{"compound": "largely disordered Tl gate electrode on HfO₂", "method": "ML-r²SCAN", "remark": "a learned potential made the glass", "work of separation with slabs frozen at the interface geometry [J/m2]": 0.32}
{"compound": "crystalline IrTa gate electrode on Al₂O₃", "method": "ML-r²SCAN", "remark": "a learned potential made the glass", "work of separation with slabs frozen at the interface geometry [J/m2]": 3.35}
{"compound": "Mo3Zn on amorphous HfO2", "method": "ML-r²SCAN", "remark": "a learned potential made the glass", "work of separation with slabs frozen at the interface geometry [J/m2]": 1.83}
{"compound": "AuZr on amorphous HfO2 with 7 O/nm² between them", "method": "ML-r²SCAN", "remark": "a learned potential made the glass", "work of separation with slabs frozen at the interface geometry [J/m2]": 4.03}
{"compound": "Os₃Ti gate electrode on HfSiO₄", "method": "ML-r²SCAN", "remark": "a learned potential made the glass", "work of separation with slabs frozen at the interface geometry [J/m2]": 1.89}
{"compound": "BiTa gate electrode on HfO₂, interfacial oxygen 7 nm⁻²", "method": "ML-r²SCAN", "remark": "a learned potential made the glass", "work of separation with slabs frozen at the interface geometry [J/m2]": 2.21}
{"compound": "crystalline Si₃Ni gate electrode on HfO₂, interfacial oxygen 2 nm⁻²", "method": "ML-r²SCAN", "remark": "a learned potential made the glass", "work of separation with slabs frozen at the interface geometry [J/m2]": 2.69}
{"compound": "largely disordered Ru₃Os gate electrode on Al₂O₃, interfacial oxygen 4.5 nm⁻²", "method": "ML-r²SCAN", "remark": "a learned potential made the glass", "work of separation with slabs frozen at the interface geometry [J/m2]": 1.55}